Estimated by a model fitted to DFT

Calculations on I4/mmm Mn2Au(103) on F-43m BP(110) with estimated r2SCAN+rVV10 (remark: this method failed a lab check: work of separation) yield a work of interfacial separation of 2.38 J m⁻².
Calculations on an Im-3m W (100)/I4/mmm Mn3Ga (001) stack with estimated r2SCAN+rVV10 yield a work of interfacial separation of 4.66 J m⁻².
Calculations on a Fd-3m LaPt2 (111)/P4/nmm BiOI (001) stack with estimated r2SCAN+rVV10 (remark: this method failed a lab check: work of separation) yield a work of interfacial separation of 0.96 J m⁻².
Calculations on P21/c Pd7Se2(10-1) on Fd-3m LaRu2(100) with estimated r2SCAN+rVV10 yield a work of interfacial separation of 3.5 J m⁻².
Calculations on a Fddd Ag2SeO4 (111)/R-3m MgCN2 (01-12) stack with estimated r2SCAN+rVV10 yield a work of interfacial separation of 0.66 J m⁻².
With estimated r2SCAN+rVV10, we obtain for P63/mmc Tc(10-11) on P63/mmc Ru(10-10) a work of interfacial separation of 5.84 J m⁻².
Calculations on a Cmcm Zr3AlN (001)/P-3m1 Hf2N2S (0001) stack with estimated r2SCAN+rVV10 (remark: this method failed a lab check: work of separation) yield a work of interfacial separation of 2.55 J m⁻².
Calculations on a Pm-3n Nb3Te (100)/I4/mmm TiAl3 (001) stack with estimated r2SCAN+rVV10 yield a work of interfacial separation of 3.38 J m⁻².
With estimated r2SCAN+rVV10, we obtain for the B-terminated AlB2 (0001)/Pd (111) interface (remark: this method has passed no lab check, and failed one on pairs that react) a work of separation (WoS) of 3.45 J m⁻².
With estimated r2SCAN+rVV10, we obtain for a P4/mcc TaTe4 (100)/Cmce P (010) stack (remark: this method failed a lab check: work of separation) a work of interfacial separation of 0.24 J m⁻².
Calculations on a P6/mmm YSi2 (11-20)/Fm-3m ThO2 (111) stack with estimated r2SCAN+rVV10 (remark: this method failed a lab check: work of separation) yield a work of interfacial separation of 1.25 J m⁻².
With estimated r2SCAN+rVV10, we obtain for Pm-3m Ti3AlN(111) on P6/mmm AlB2(0001) a work of interfacial separation of 5.86 J m⁻².
Calculations on R-3m RbDyS2(0001) on C2/m As2Te3(001) with estimated r2SCAN+rVV10 yield a work of interfacial separation of 0.32 J m⁻².
Calculations on P6/mmm YSi2(11-20) on P63/mmc GaS(0001) with estimated r2SCAN+rVV10 (remark: this method failed a lab check: work of separation) yield a work of interfacial separation of 0.34 J m⁻².
Calculations on a P-62m Pt2Ge (10-10)/C2/c Cu6Sn5 (100) stack with estimated r2SCAN+rVV10 yield a work of interfacial separation of 2.45 J m⁻².
Calculations on a Fd-3m C (110)/P-62m NaO (10-10) stack with estimated r2SCAN+rVV10 yield a work of interfacial separation of 1.41 J m⁻².